Crystal; Space group; Method; Theoretical density [g/cc]
monoclinic Ca2Ga3Si; Cm; ML-r2SCAN; 4.14